Output of a DFT surrogate for possibly hypothetical materials (not calculations)

With ML-r²SCAN, we obtain for the Nb-Pd-Zn compound NbPd4Zn5 [P4/mmm] a volume-normalised absorption cross-section of a small spherical particle in water over 700–1350 nm of 4.37 μm²/μm³.
Calculations on the Ho-Ni-Ga compound Ho4NiGa12 [Im-3m] with ML-r²SCAN yield a volume-normalised absorption cross-section of a small spherical particle in water over 700–1350 nm of 3.31 μm²/μm³.
With ML-r²SCAN, we obtain for the In-Al compound In7Al13 [P-3m1] a volume-normalised absorption cross-section of a small spherical particle in water over 700–1350 nm of 0.805 μm²/μm³.
With ML-r²SCAN, we obtain for the Al-Pd-Sc compound AlPd2Sc2 [P4/mbm] a volume-normalised absorption cross-section of a small spherical particle in water over 700–1350 nm of 5.50 μm²/μm³.
Calculations on the iridium zinc boride Ir3ZnB2 [C2/m] with ML-r²SCAN yield a volume-normalised absorption cross-section of a small spherical particle in water over 700–1350 nm of 6.60 μm²/μm³.
With ML-r²SCAN, we obtain for Co2Mn3 [I4/mmm] a volume-normalised absorption cross-section of a small spherical particle in water over 700–1350 nm of 4.60 μm²/μm³.
Calculations on the Zr-Zn-Au compound ZrZn4Au3 [I4/mmm] with ML-r²SCAN yield a volume-normalised absorption cross-section of a small spherical particle in water over 700–1350 nm of 4.21 μm²/μm³.
Calculations on the Hf-Zn-Rh compound HfZnRh4 [Cmmm] with ML-r²SCAN yield a volume-normalised absorption cross-section of a small spherical particle in water over 700–1350 nm of 3.80 μm²/μm³.